Machine-learning estimates, not calculations

[estimated HSE06] monoclinic HfO2, K_Hf substitutional defect with one Li atom in an interstitial position as its nearest neighbour: association energy for K_Hf(0) + Li_i(+1) → K_Hf–Li_i(+1) = 0.41 eV
[estimated HSE06] 4H-SiC in P63mc, Be_i defect as a nearest neighbour of one S atom in place of a host C atom: stabilization energy of the pair in S_C(+2) + Be_i(0) → S_C–Be_i(+2) = 0.36 eV